Machine-learning estimates for materials that may not exist (not simulated directly)

Calculations on BiGd6LaSrAs5 [P-62m] with ML-r2SCAN+rVV10 (remark: probably metallic, and in good metals electrons carry most of the heat) yield a minimal lattice thermal conductivity (k_min) of 0.533 W/mK.

With ML-DFT (r2SCAN), we obtain for Pt3W3Nb2 [Pmmm] a Young modulus of 357 GPa.

Calculations on amorphous Zn47Ge29In14Si10 oxide with ML-r2SCAN+rVV10 (remark: a learned potential made the glass) yield a mean nearest-neighbour bond distance of 1.929 Å.

With ML-DFT (r2SCAN), we obtain for PbMgSe2 [R-3m] a modulus of hydrostatic compression of 58 GPa.